Surrogate-model predictions

Within ML-estimated HSE06, the nearest-neighbour pair of an extra H atom between lattice sites and a single Be interstitial in cubic In2O3 (remark: shallow levels aren't counted) is found to have a +3/+1 transition level relative to the CBM (downward) of 0.18 eV.